Surrogate-model predictions for possibly hypothetical materials:

formula  space group  theory  remark  top zone-centre optical mode [1/cm]
Li2Ti12O25  P1, triclinic  ML-hybrid DFT (HSE06)  without LO-TO splitting  953
GaVO4  P21212  ML-r2SCAN+U  without LO-TO splitting  977
LaYIrO6  P-31c, trigonal  ML-DFT (r2SCAN)  without LO-TO splitting  714
Cu3Ga2RhO6  P1  ML-r2SCAN+U  without LO-TO splitting  705
C15H9NO4S  P-1, triclinic  ML-hybrid DFT (HSE06)  without LO-TO splitting  3154
LuZn2Si2F15  R3c  ML-PBE0  without LO-TO splitting  837
Ra4Pt2Se  R-3m, rhombohedral  ML-r2SCAN+rVV10  without LO-TO splitting  114
Al2OSe2  Pmma, orthorhombic  ML-DFT (r2SCAN)  without LO-TO splitting  799
Ba6Bi2Te3O18  Immm  ML-DFT (r2SCAN)  without LO-TO splitting  744
Cs4Cr3MoH4N8  Cm, monoclinic  ML-r2SCAN+rVV10  without LO-TO splitting  2249
SrSi6As8S4O21  P1, triclinic  ML-DFT (r2SCAN)  without LO-TO splitting  1098
ScTaV2S4O5  P-1, triclinic  ML-r2SCANh  without LO-TO splitting  830
Sr5(SbO4)3F  P21/c  ML-DFT (r2SCAN)  without LO-TO splitting  776
Ba2MnTe2F2  P-4m2, tetragonal  ML-r2SCAN+rVV10  without LO-TO splitting  263
Li3Mg2TaO6  Cc, monoclinic  ML-DFT (r2SCAN)  without LO-TO splitting  755
Sn2CdO2F2  C2/m, monoclinic  ML-r2SCAN+rVV10  without LO-TO splitting  565